Approximate values from a learned model for real and hypothetical materials

* Ag(001)/BaWO$_4$(001): ML-r2SCAN+rVV10 (remark: this method failed a lab check) separation work 0.49 J/m2
* Tl(0001)/Y$_2$SiO$_5$($\bar{1}$11): ML-r2SCAN+rVV10 (remark: this method failed a lab check) separation work 0.58 J/m2
* Ni(001)/NaTaO$_3$(001): ML-r2SCAN+rVV10 (remark: this method failed a lab check) separation work 1.47 J/m2
* K(110)/Sc$_2$Si$_2$O$_7$(110): ML-r2SCAN+rVV10 (remark: this method failed a lab check) separation work 0.43 J/m2
* TiN(001)/baddeleyite-type HfO$_2$(111): ML-r2SCAN+rVV10 (remark: this method failed a lab check) separation work 1.09 J/m2
* Bi(0001)/bixbyite-type In$_2$O$_3$(110): ML-r2SCAN+rVV10 (remark: this method failed a lab check) separation work 0.69 J/m2
* Sc(0001)/LiCl(110): ML-r2SCAN+rVV10 (remark: this method failed a lab check) separation work 0.81 J/m2
* Rh(111)/B-terminated ReB$_2$(0001): ML-r2SCAN+rVV10 (remark: this method failed a lab check) separation work 3.91 J/m2
* CuZn(110)/AlF$_3$(10$\bar{1}$0): ML-r2SCAN+rVV10 (remark: this method failed a lab check) separation work 0.21 J/m2
* Ir(001)/TaN-terminated Ta$_2$N(11$\bar{2}$1): ML-r2SCAN+rVV10 (remark: this method failed a lab check) separation work 5.65 J/m2
* W(110)/CuAlO$_2$(01$\bar{1}$2): ML-r2SCAN+rVV10 (remark: this method failed a lab check) separation work 2.05 J/m2
* Pt$_3$Sn(111)/NaF(110): ML-r2SCAN+rVV10 (remark: this method failed a lab check) separation work 0.65 J/m2
* CuAu(101)/Li$_3$PO$_4$(110): ML-r2SCAN+rVV10 (remark: this method failed a lab check) separation work 0.50 J/m2
* Pt(001)/brookite-type TiO$_2$(001): ML-r2SCAN+rVV10 (remark: this method failed a lab check) separation work 1.30 J/m2
* TiN(001)/PtSi(210): ML-r2SCAN+rVV10 (remark: this method failed a lab check) separation work 1.64 J/m2
* Zn(0001)/Bi$_2$O$_3$($\bar{1}$01): ML-r2SCAN+rVV10 (remark: this method failed a lab check) separation work 0.57 J/m2
* W(110) on ReB2(10−10) (rhenium diboride structure): ML-r2SCAN+rVV10 (remark: this method failed a lab check) separation work 5.77 J/m2
* Tl(0001)/N-terminated Ta$_2$N($\bar{1}$2$\bar{1}$1): ML-r2SCAN+rVV10 (remark: this method failed a lab check) separation work 1.44 J/m2
* In(101)/Ti$_2$N(111): ML-r2SCAN+rVV10 (remark: this method failed a lab check) separation work 1.85 J/m2
* Pd(111)/RuB$_2$(110): ML-r2SCAN+rVV10 (remark: this method failed a lab check) separation work 4.13 J/m2
* Ca(111)/AlPO$_4$(10$\bar{1}$2): ML-r2SCAN+rVV10 (remark: this method failed a lab check) separation work 1.31 J/m2
* Ni(001) on IrO2(101) (rutile structure): ML-r2SCAN+rVV10 (remark: this method failed a lab check) separation work 3.37 J/m2
* Ti(0001)/NaCl(110): ML-r2SCAN+rVV10 (remark: this method failed a lab check) separation work 0.90 J/m2
* Cu$_3$Au(111)/Pd$_2$Si(11$\bar{2}$1): ML-r2SCAN+rVV10 (remark: this method failed a lab check) separation work 2.84 J/m2